| Crystal | Space group | Case | Functional | Remark | Result |
|---|---|---|---|---|---|
| LuSi7B3C4 | P-62m | V_C | ML-r2SCAN with HSE06 band edges | further charges may be stable | charge-state transition level (0/−) referenced to the VBM 0.91 eV |
| PTe | P-3m1 | (10-13) facet | ML-r2SCAN | - | r²SCAN adsorption energy of S -0.13 eV |
| amorphous As64Y36 oxide | - | - | an ML model of a learned potential | - | mass per unit volume 4.25 g/cm^3 |
| HfO2 with a BaCu metal gate | - | - | ML-r2SCAN | a learned potential made the glass; this method failed a lab check | effective work function 3.29 eV |
| HfCu4Zn5 | P4/mmm | - | ML-r2SCAN | - | bulk elastic modulus 130 GPa |
| Na3Bi2V3O12 | C2/c | (010) facet | ML-r2SCAN | - | IP 6.36 eV |
| Mg2CuO3 | Fddd | - | ML-r2SCAN | - | εs 11.9 |
| SrMgFe2Ti2(PO4)6 | P21 | - | ML-r2SCAN+U | without LO-TO splitting | highest-frequency Γ mode without LO–TO splitting 1242 cm⁻¹ |
| CdGe2O5 | Pbam | (201) facet, from the bulk band edges | ML-HSE06 | - | IP 8.50 eV |
| YPd2B2 | Fddd | (010) facet | ML-r2SCAN | - | workfunction 4.15 eV |
| I41/amd NbBO4(100) on R-3m B6O(10-11), fit 3 | - | - | ML-r2SCAN+rVV10 with HSE06 band edges | - | Ev(NbBO4) - Ev(B6O) -2.30 eV |
| a-SiO2/a-HfO2 (oxide layer: 75% Mg + 25% Al) | - | - | ML-r2SCAN | a learned potential made the glass; this method failed a lab check; the HfO2 is largely crystalline | change in threshold voltage -0.254 V |